Learned estimates of DFT results for real and hypothetical materials:

crystal & symmetry & system & theory & result \\
\hline
hexagonal CdSe(10$\bar{1}$0) covered by rhombohedral SmSI(0001) & - & - & ML-r²SCAN+rVV10 & minimum atom–atom distance between film and substrate 3.6 angstrom \\
K2Y2ZnCo3H6F14 & Pm & - & ML-r²SCAN+U shifted to the HSE06 gap & direct absorption onset at α = 1 μm⁻¹ 4.8 eV \\
Zn$_{3}$Y$_{2}$Se$_{6}$ & #146 & at 300 K & ML-r2SCAN meta-GGA & lattice thermal conductivity along the c axis 1.9 W/m·K \\
RhIrNbO6 & P42nm & - & ML-r²SCAN+U and HSE06 & largest shear piezoelectric strain coefficient 6 pC/N \\